| compound | symmetry | functional | ε∞ |
|---|---|---|---|
| Y8U3TiO28 | P63mc | ML-HSE06 | 4.24 |